Surrogate-model predictions

ML-estimated r²SCAN+rVV10 run on cubic GaAs(111)A/orthorhombic SnS(100) interface finished: work of separation = 0.43 J/m²
ML-estimated r²SCAN+rVV10 run on interface between Ir(111) and TaN(11−20) (ε-TaN structure) (remark: this method has passed no lab check, and failed one on pairs that react) finished: work of separation = 2.5 J/m²
ML-estimated r²SCAN+rVV10 run on interface between Cu(001) and BN(0001) (layered boron nitride structure) (remark: this method failed its lab check) finished: work of separation = 0.44 J/m²
ML-estimated r²SCAN+rVV10 run on R-3 BiI3(0001) on P-3m1 Ge2Sb2Te5(0001) finished: work of separation = 0.27 J/m²
ML-estimated r²SCAN+rVV10 run on P4/mbm V3B2(201) on R3m BaTiO3(11-20) (remark: this method failed a lab check: work of separation) finished: work of separation = 2.18 J/m²
ML-estimated r²SCAN+rVV10 run on interface between Re(0001) and Ta₂Si(112) (CuAl2 structure) (remark: this method has passed no lab check, and failed one on pairs that react) finished: work of separation = 4.73 J/m²
ML-estimated r²SCAN+rVV10 run on NiAs-type RhTe(10-10)/bcc Na(111) interface finished: work of separation = 1.27 J/m²
ML-estimated r²SCAN+rVV10 run on interface between Sc(0001) and YTaO₄(−111) (M′-fergusonite structure) (remark: this method failed a lab check: a work of adhesion's change between two substrates) finished: work of separation = 2.15 J/m²